Crystal & Symmetry & Theory & Wavelength (dip in reflectance) [nm] \\
\hline
Cs4Ac2Sb3O2 & I4/mmm & ML-r²SCAN+rVV10 & 585 \\
orthorhombic Sr$_{2}$Be$_{2}$Ge$_{3}$As & Fmm2 & ML-DFT (r2SCAN) & 501 \\